| compound | symmetry | method | T_vis of a 10 nm film [%] |
|---|---|---|---|
| Bi2Pt2Ge | Fdd2 | ML-DFT-r2SCAN | 19 |
| tetragonal lanthanum vanadium ruthenium nitride (La2VRuN) | P4/mmm | ML-DFT-r2SCAN | 23 |
| tetragonal FePd28RuW2 intermetallic | P4/mmm | ML-DFT-r2SCAN | 16 |
| orthorhombic Co2ZnIn5 intermetallic | Pnnm | ML-DFT-r2SCAN | 17 |
| tetragonal Sb2WAl | I4/mmm | ML-DFT-r2SCAN | 19 |
| orthorhombic Zr3In2Ag2Pd25Au6 | Cmmm | ML-DFT-r2SCAN | 19 |
| Co2Ni3Pt3 | Immm | ML-DFT-r2SCAN | 17 |
| orthorhombic Ba2Ag5Al5 intermetallic | Amm2 | ML-DFT-r2SCAN | 21 |
| tetragonal Ca2ScV9 intermetallic | P4/mmm | ML-DFT-r2SCAN | 22 |
| tetragonal Ru4ZnAl5 intermetallic | P4/mmm | ML-DFT-r2SCAN | 37 |
| tetragonal TiB3Fe4 | P4/mmm | ML-DFT-r2SCAN | 21 |
| triclinic La12Zr8In9Ga3Rh2 | P-1 | ML-DFT-r2SCAN | 23 |
| Sr3TbGa3Au2 | Cm | ML-DFT-r2SCAN | 30 |
| orthorhombic Ca3Al3In3Ga14Rh | Cmmm | ML-DFT-r2SCAN | 13 |
| hexagonal Y2ZnFeCuNi | P-62m | ML-DFT-r2SCAN | 24 |
| orthorhombic Ti2PdPt5 intermetallic | Pbam | ML-DFT-r2SCAN | 8.1 |